| formula | space group | theory | result |
|---|---|---|---|
| SrScAlTiO6 | P21/c | ML-DFT-r2SCAN | high-frequency relative permittivity 3.79 |
| AsBO3 | Cc | ML-r2SCAN and r2SCAN+rVV10 | high-frequency relative permittivity 2.96 |
| Ca2GaSbO6 | R3 | ML-DFT-HSE06 | high-frequency relative permittivity 3.61 |
| C5H12N2O | P21/c | ML-r2SCANh | high-frequency relative permittivity 2.41 |
| Tl3ZnPb3Br14Cl3 | P-1 | ML-DFT-r2SCAN | electronic contribution to the dielectric constant from r2SCAN 4.43 |
| strontium nitride bromide | R-3m | ML-DFT-HSE06 | high-frequency relative permittivity 4.34 |
| RaSiV2O8 | C2/c | ML-DFT-r2SCAN | high-frequency relative permittivity 3.52 |
| manganese hexafluorotitanate | P-1 | ML-DFT-HSE06 | high-frequency relative permittivity 2.40 |